1. cubic SrS (100) covered by hexagonal Re (10-10): ML-r2SCAN+rVV10 (remark: this method failed a lab check) work of separation (WoS) 1.36 J/m²
2. Mo2B/Ge (111): ML-r2SCAN interfacial energy γ 1.50 J/m²
3. Hg0.25Mg0.75S/InP heterojunction, pseudomorphic on GaAs(001): ML-HSE06+SOC (remark: this method failed a lab check) ΔE_v (first layer relative to the second layer) -1.40 eV
4. Al2GeSe (space group I-42d), (001) surface, from the bulk band edges: ML-HSE06 VBM depth below vacuum 5.77 eV